Estimated by a model fitted to DFT

diamond cubic Si (space group Fd-3m), Na_i defect paired with an extra Co atom between lattice sites at nearest-neighbour distance | ML-predicted HSE06 | binding energy of the 0 complex: 0.23 eV
rutile GeO2 (space group P42/mnm), Li_Ge-Nb_Ge pair | surrogate HSE06 | binding energy for all-neutral constituents: 3.92 eV
alpha-SnO (space group P4/nmm), first-neighbour pair formed by the Si-on-Sn substitution and Na occupying one Sn site | ML-HSE06 | binding energy of the -1 complex: 0.2 eV
zinc-blende AlAs (space group F-43m), complex of substitutional Sb on the Al sublattice and Zr substituting for Al | ML-predicted HSE06 | pair binding energy (Sb_Al(0) + Zr_Al(-1) → Sb_Al–Zr_Al(-1)): 0.38 eV
wurtzite GaN, H atom at an interstitial site beside Y in place of one Ga atom | ML-HSE06 | binding energy (positive if they attract) (Fermi level at the valence band's top): 0.54 eV
Hf0.5Zr0.5O2 in hafnia's polar orthorhombic form, with Hf and Zr in alternate (001) planes, one Y atom in place of a host Zr atom paired with substitutional B on the Hf site at nearest-neighbour distance | ML-HSE06 | binding energy for B_Hf(+1) + Y_Zr(0) → B_Hf–Y_Zr(+1): 1.36 eV
β-Ga2O3, nearest-neighbor pair of a Cu_i interstitial and a Zn_Ga substitution | surrogate HSE06 | complex binding energy for total charge 0: 0.76 eV
α-Al2O3, nearest-neighbor pair of Hf at an Al site and a Be_Al substitution | ML-estimated HSE06 | energy lowering upon pairing, Be_Al(-1) + Hf_Al(+1) → Be_Al–Hf_Al(0): 0.83 eV
zinc-blende BAs, Mg on B's site next to Ti on B's site | estimated HSE06 | binding energy in the neutral charge state: 1.53 eV
rutile TiO2 (space group P42/mnm), Cu on Ti's site next to Ge on Ti's site | ML-HSE06 | binding energy of the neutral pair: 0.11 eV
wurtzite AlN (space group P63mc), iron at an aluminum site next to an Y_Al substitution | estimated HSE06 | binding energy associated with Fe_Al(-1) + Y_Al(0) → Fe_Al–Y_Al(-1): 0.17 eV
C-type Sc2O3, As on O's site next to Zr on Sc's site | estimated HSE06 | complex binding energy for total charge +3: -0.32 eV
zinc-blende GaAs, interstitial nitrogen beside a Si_Ga substitution | surrogate HSE06 | binding energy of the pair in charge state 0: 0.96 eV
cuprite Cu2O, single Ca atom replacing Cu with one Cl atom in place of a host O atom as its nearest neighbour | ML-HSE06 | complex binding energy with E_F at mid-gap: 0.29 eV
monoclinic HfO2, Mn on Hf's site next to a vacancy of O | surrogate HSE06 | fixed-charge binding energy (q = -2): 0.72 eV
β-Si3N4 (space group P63/m), extra Li atom between lattice sites and Sn at a site normally held by Si side by side | estimated HSE06 | fixed-charge binding energy for Sn_Si(-2) + Li_i(+1) → Sn_Si–Li_i(-1): 1.97 eV